Surrogate-model predictions

At the ML-predicted HSE06 level, Y on Hf's site next to interstitial Cu in HfO2 (Pca21) (remark: shallow levels aren't counted) shows a (0/2-) transition level above the valence band of 5.04 eV.

According to ML-HSE06, Mo on Ga's site next to interstitial H in beta-Ga2O3 (C2/m) (remark: shallow levels aren't counted) has a (3+/2+) triple donor level above the valence band of 1.67 eV.